## tetragonal AlAs2Ga [P-4m2], Al vacancy (V_Al) diffusion, ion charge: 3, path: the easiest
ML-HSE06 on a learned potential's paths results
migration barrier: 1.94 eV